According to ML-HSE, Sr2Cd2ZrO6 in C2/m has an estimated energy band gap of 3.77 eV.
At the ML-r²SCAN level, orthorhombic HgCu3Cl9 in No. 38 shows an average electron effective mass of 4.1 m_0.